Neural-network predictions for real and hypothetical materials.

1. SrSc2Zr3 in Pnma, (201) surface: ML-r2SCAN meta-GGA E_vac − EF 3.05 eV
2. (0 0 1)-oriented tetragonal RhCuSb₂ surface in I4/mmm: ML-r2SCAN meta-GGA E_vac − EF 4.60 eV
3. (1 3 1)-oriented orthorhombic ZrCo₅ surface in Cmmm: ML-r2SCAN meta-GGA E_vac − EF 4.41 eV
4. (1 0 0)-oriented orthorhombic Mg₁₄CoGa surface in Amm2: ML-r2SCAN meta-GGA E_vac − EF 3.69 eV